Estimates, from a fitted model

The ML-estimated band gap shown by Al0.01Sn0.99S is 0.31 eV.
Lab notebook, p. 12: SrZrGePbO₆, ML-estimated band gap = 4.22 electron-volts
Sr₂.₉Eu₀.₁V₂RuS₉ [#164] is known to have a room-temperature ML-estimated bandgap of 0.53 electron volts.
The ML-estimated band gap exhibited by EuBiW₁.₉Mo₀.₁O₉ is 3.22 eV.
- CsBr0.75Cl0.25: ML-estimated band-gap energy ~ 7.39 eV
Meanwhile, the ML-estimated band gap of SrTiOTe₂ is 0.32 electronvolts.
Q: What is the ML-estimated bandgap of K₂Li₂NdPS₆?
A: 2.5 eV.
ML-estimated band gap of AgHf₀.₀₈Sb₀.₉₂Se₂ is 0.52 eV at RT.
Product: CsCuHfS₃
ML-estimated band gap: 1.6 eV
Likewise, Zn0.2Mn0.8Ga2Se4 (space group I-4) possesses an ML-estimated bandgap of 2.4 eV.
The ML-estimated energy gap associated with CaYGe₄N₇ is 3.6 eV.
Bear in mind that Al₂Bi₃Te₇I has an ML-estimated band gap of 0.44 eV.
SrV2SeO8 (ML-estimated bandgap: 2.6 eV)
The ML-estimated band gap of Mn₂Cd₂P₂O (space group #194) is usually quoted as 0.10 eV.
Bear in mind that SeI4 has an ML-estimated bandgap of 1.28 eV.